Estimated by a model fitted to DFT

Within surrogate r²SCAN+rVV10, the K3P(0001)/PtS2(0001) interface is found to have a work of separation of 0.64 J/m².
Within surrogate r²SCAN+rVV10, P3221 SiO2(01-11) on P-4m2 Si3Ge(112) [diamond structure (110)] is found to have a work of separation of 1.89 J/m².
Within surrogate r²SCAN+rVV10, the BaAg5(10-10)/CrB(010) interface is found to have a work of separation of 1.99 J/m².
the Cr2AlC(0001)/Ta2AlC(0001) interface was studied in surrogate r²SCAN+rVV10, where its work of separation equals 6.06 J/m².
Within surrogate r²SCAN+rVV10, the Pd(111)/Ta2C(01−11) (anti-CdI2 type) interface (remark: this method has passed no lab check, and failed one on pairs that react) is found to have a work of separation of 4.31 J/m².
Within surrogate r²SCAN+rVV10, the HoS(100)/CoGe(110) interface is found to have a work of separation of 1.88 J/m².
the TiAl3(001)/Ta2Te3(20-1) interface was studied in surrogate r²SCAN+rVV10, where its work of separation equals 1.14 J/m².
the NiSi2(110)/InAs(110) interface was studied in surrogate r²SCAN+rVV10 (remark: this method failed a lab check: work of separation), where its work of separation equals 0.95 J/m².